Surrogate-model predictions

| Compound | Symmetry | Case | Theory | Result |
|---|---|---|---|---|
| α-quartz germanium dioxide | - | S atom occupying an O lattice site complexed with vanadium in an interstitial position | estimated HSE06 | pairing energy (energy cost of separating the pair) for $\mathrm{S_{O}}^{•}$ + $\mathrm{vanadium_{i}}^{••}$ ⇌ ($\mathrm{S_{O}}$-$\mathrm{vanadium_{i}}$)$^{•••}$ -0.79 eV |
| wurtzite GaN | P63mc | As on Ga's site next to C on N's site | ML-estimated HSE06 | pairing energy (energy cost of separating the pair) for p-type limit, E$_F$ = E$_v$ 0.75 eV |
| rutile tin dioxide | #136 | Mg-Cu pair ($\mathrm{Mg_{Sn}}$–$\mathrm{Cu_{i}}$) | ML-predicted HSE06 | pairing energy (energy cost of separating the pair) for $\mathrm{Mg_{Sn}}$′′ + $\mathrm{Cu_{i}}^{••}$ ⇌ ($\mathrm{Mg_{Sn}}$-$\mathrm{Cu_{i}}$)$^{×}$ 2.63 eV |
| sapphire (alumina) | - | I-Zn pair ($\mathrm{I_{O}}$–$\mathrm{Zn_{Al}}$) | estimated HSE06 | pairing energy (energy cost of separating the pair) for $\mathrm{I_{O}}^{••}$ + $\mathrm{Zn_{Al}}^{×}$ ⇌ ($\mathrm{I_{O}}$-$\mathrm{Zn_{Al}}$)$^{••}$ 1.81 eV |
| diamond-cubic germanium | #227 | substitutional S complexed with substitutional vanadium | ML-HSE06 | pairing energy (energy cost of separating the pair) for E$_F$ = E$_v$ + E$_g$/2 1.35 eV |
| bixbyite indium oxide | - | C-Cu pair ($\mathrm{C_{O}}$–$\mathrm{Cu_{In}}$) | surrogate HSE06 | pairing energy (energy cost of separating the pair) for $\mathrm{C_{O}}^{••••••}$ + $\mathrm{Cu_{In}}$′ ⇌ ($\mathrm{C_{O}}$-$\mathrm{Cu_{In}}$)$^{•••••}$ 4.12 eV |
| zincblende indium phosphide | #216 | As-S pair ($\mathrm{As_{In}}$–$\mathrm{S_{P}}$) | estimated HSE06 | pairing energy (energy cost of separating the pair) for $\mathrm{As_{In}}^{×}$ + $\mathrm{S_{P}}^{•}$ ⇌ ($\mathrm{As_{In}}$-$\mathrm{S_{P}}$)$^{•}$ 0.71 eV |
| m-hafnium oxide | - | Be-Re pair ($\mathrm{Be_{Hf}}$–$\mathrm{Re_{Hf}}$) | ML-predicted HSE06 | pairing energy (energy cost of separating the pair) for neutral defects 4.82 eV |
| MgO | Fm-3m | Li on Mg's site next to Lu on Mg's site | estimated HSE06 | pairing energy (energy cost of separating the pair) for $\mathrm{Li_{Mg}}$′ + $\mathrm{Lu_{Mg}}^{•}$ ⇌ ($\mathrm{Li_{Mg}}$-$\mathrm{Lu_{Mg}}$)$^{×}$ 0.55 eV |
| zinc-blende SiGe | F-43m | interstitial F next to interstitial Li, an ordered alloy | ML-predicted HSE06 | pairing energy (energy cost of separating the pair) for E$_F$ = E$_v$ + E$_g$/2 0.59 eV |
| rhombohedral perovskite lanthanum aluminate | - | C-In pair ($\mathrm{C_{O}}$–$\mathrm{In_{La}}$) | ML-predicted HSE06 | pairing energy (energy cost of separating the pair) for $\mathrm{C_{O}}^{••••••}$ + $\mathrm{In_{La}}^{×}$ ⇌ ($\mathrm{C_{O}}$-$\mathrm{In_{La}}$)$^{••••••}$ 0.75 eV |
| monoclinic ZrO2 | P21/c | Cl on O's site next to Re on Zr's site | surrogate HSE06 | pairing energy (energy cost of separating the pair) for neutral defects 0.95 eV |